Neural-network predictions (not simulated directly).

Fm-3m Cu(100) on Im-3 IrSb3(110) was studied in ML-r2SCAN+rVV10 with HSE06 band edges (remark: this method failed a lab check), where its electron Schottky barrier equals 0.78 eV.
Ba2Cu2PtO6 (Cm) was studied in ML-r2SCAN+U, where its modulus of rigidity (G) equals 35.7 GPa.
Tl3MgTiI9 (P63) was studied in ML-DFT-r2SCAN, where its clamped-ion permittivity ε∞ computed with the r2SCAN functional equals 5.73.
Within ML-r2SCAN+rVV10, RuS2(100) (Pa-3) on top of BiOCl(001) (P4/nmm) (remark: this method failed a lab check) is found to have a work per unit area to separate the interface into two free surfaces of 0.58 J/m^2.
Within an ML model of a dielectric-dependent hybrid+SOC, β-Al0.25In0.25Ga1.5O3/β-(InxGa1−x)2O3 (x = 0.125), pseudomorphic on β-Al1.5In0.25Ga0.25O3(010) (remark: this method failed a lab check) is found to have a conduction band offset ΔEc (positive if lower in β-Al0.25In0.25Ga1.5O3) of -0.23 eV.
Within ML-DFT-r2SCAN, the (11-20) surface of Na3LiNb4O12 (R-3) (from the bulk band edges) is found to have a valence band maximum below the vacuum level of 7.43 eV.
a (10-10)-oriented Ba4Nb2O9 surface (P-3) (from the bulk band edges) was studied in ML-DFT-HSE06, where its valence band maximum below the vacuum level equals 4.44 eV.
Within ML-DFT-PBEsol, Zr4ScTa3As8 (R-3m) is found to have an electron-phonon resistivity at 300 K of 42.6 μΩ·cm.
SiMgCaON glass (27.5 at.% Si, 10.2 at.% Mg, 6.6 at.% Ca, 23.4 at.% O and 32.3 at.% N) was studied in ML-r2SCAN+rVV10 (remark: a learned potential made the glass), where its energy of formation ΔEf equals -1.94 eV/atom.
Within ML-DFT-r2SCAN, a (010)-oriented HgMg3Te4 surface (Pmn21) is found to have an E_ads(O) from r2SCAN of 0.79 eV.
CuMnSbS4 (Imma) was studied in ML-DFT-r2SCAN, where its predicted bandgap equals 0.00 eV.
kieserite (MgSO4·H2O) was studied in ML-DFT-r2SCAN, where its ion-clamped dielectric constant equals 2.39.
hafnium germanium oxide glass (Hf0.61Ge0.39O2) was studied in ML-r2SCAN+rVV10 (remark: a learned potential made the glass), where its energy of formation ΔEf equals -2.93 eV/atom.
Within ML-DFT-r2SCAN, HSbO3 (R-3c) is found to have a clamped-ion permittivity ε∞ computed with the r2SCAN functional of 3.80.
tantalum aluminum silicon oxide glass (Al/(Ta+Al+Si) = 0.35, Si/(Ta+Al+Si) = 0.06) was studied in ML-r2SCAN+rVV10 (remark: a learned potential made the glass), where its energy of formation ΔEf equals -3.07 eV/atom.
K3PbIrO6 (R-3c) was studied in ML-DFT-r2SCAN, where its conduction-band effective mass equals 8.8 m₀.
Within ML-r2SCAN+rVV10, CuMnAs(100) (P4/nmm) on top of Hf(0001) (P63/mmc) (remark: this method failed a lab check) is found to have a work per unit area to separate the interface into two free surfaces of 3.37 J/m^2.
Within ML-r2SCAN+rVV10, a neutral H vacancy in SnSi2O4·2H2O (P21/c) (H-rich) is found to have a ΔEf of 1.85 eV.
Within ML-DFT-r2SCAN, an isolated Mo solute atom in Ga (I41/amd) is found to have an enthalpy of dissolution of the solute from its elemental form of 0.47 eV.
Interstitial K in In2AsP (P-4m2) was studied in an ML model of the study of a defect (r2SCAN+rVV10, against HSE06's band edges) (remark: further charges may be stable), where its formation energy of the defect with the Fermi level at mid-gap, under growth conditions that favour it equals 1.60 eV.
Within ML-DD-RSH-CAM, a native In interstitial (In(i)) in In2S3 (I41md) (remark: further charges may be stable) is found to have a (+1/0) donor level above the valence band of 3.51 eV.
a (001)-oriented InGaCo3Si surface (P2/m) was studied in ML-RPBE, where its ΔE_H (RPBE) equals -0.29 eV.
AuInSiO4 (R3c) was studied in ML-DFT-r2SCAN, where its static εr equals 7.5.
Within ML-DFT-r2SCAN, Po2SbPd2 (P-3m1) is found to have an E_form of -0.22 eV/atom.
Within ML-r2SCANh, Ca5ZnO6 (C2/m) is found to have an ion-clamped dielectric constant of 3.61.
An I dopant on a Se site (I(Se)) in CdZn3Se4 (P-43m) (in the growth environment that most promotes this defect) was studied in ML-r2SCAN with HSE06 band edges (remark: further charges may be stable), where its defect formation energy at mid-gap equals 0.41 eV.
Within ML-r2SCAN+rVV10, amorphous Y87Cu13 oxynitride with 50% N (remark: a learned potential made the glass) is found to have an elastic modulus of 102 GPa.
Within ML-r2SCAN+rVV10 with HSE06 band edges, Pnma Ni3B(001) on Pa-3 RuS2(100) (remark: this method failed a lab check) is found to have an electron Schottky barrier of 0.20 eV.
Zn0.3125Cd0.6875S0.6875Te0.3125/ZnxCd1−xSe (x = 0.875), pseudomorphic on InP(001) was studied in ML-HSE06+SOC (remark: this method failed a lab check), where its valence band offset ΔEv (positive if lower in Zn0.875Cd0.125Se) equals 0.20 eV.
Within ML-DFT-r2SCAN, Sc3HfSi4O13N (P2/m) (temperature: 300) is found to have a lattice contribution to the thermal conductivity at 300 K (directional average, single isotope per element, r2SCAN + BTE) of 6.0 W m⁻¹ K⁻¹.
Within ML-DFT-r2SCAN, Ba2HfThN4 (P4mm) is found to have a predicted bandgap of 1.25 eV.
Within ML-DFT-r2SCAN, La6LuMgGaPt (R-3m) is found to have an E_form of -0.38 eV/atom.